Rough figures, taken from calculations and perturbed at random.

Our approximate HSE06 + spin-orbit coupling estimate of the valence band lineup (GaAs measured from In₀.₃₇₅Al₀.₀₆₂₅Ga₀.₅₆₂₅P) for a gallium arsenide/In₀.₃₇₅Al₀.₀₆₂₅Ga₀.₅₆₂₅P heterostructure, coherently strained to (001)-oriented GaAs is 0.22 eV.
The value we adopt for the approximate r²SCAN interfacial segregation energy relative to bulk In₀.₅Ga₀.₅As of P in place of As at the interface of In0.5Al0.5As on In0.5Ga0.5As(001) (0.72×10¹⁴ per cm²) is -0.1 eV.
System: monolayer BiOBr on WSi2(110) (remark: this method failed a lab check: a barrier's change between two contacts, against spectra); functional: approximate r2SCAN+rVV10 with HSE06 band edges; n-type barrier height: about -0.46 eV.
For Pt migration by the interstitial mechanism in LaAlO3 (R-3c, rhombohedral, charge 0), approximate HSE06 gives the migration barrier for 3D diffusion as about 1.7 eV.
The approximate HSE06 + spin-orbit coupling data give the conduction band lineup (GaAs measured from In₀.₁₈₇₅Ga₀.₈₁₂₅As₀.₅₆₂₅P₀.₄₃₇₅) for an In₀.₁₈₇₅Ga₀.₈₁₂₅As₀.₅₆₂₅P₀.₄₃₇₅/gallium arsenide heterostructure, coherently strained to (001)-oriented GaAs as about -0.11 eV.
Evaluating the energy difference, interfacial interstitial minus principal interface site for an interstitial Cl atom at the GaAs-on-Ge(110) interface (1.46×10¹⁴ per cm²) with approximate HSE06 gives about 0.0 eV.
